monoclinic RhCl2Br (space group No. 12) | ML-r²SCAN with spin–orbit coupling | valence spin splitting coefficient α: 0.0000 eV Å
cubic Ta42Nb6Ga7SiIr8 (space group No. 200) | ML-r2SCAN meta-GGA | mean field temperature: 42 K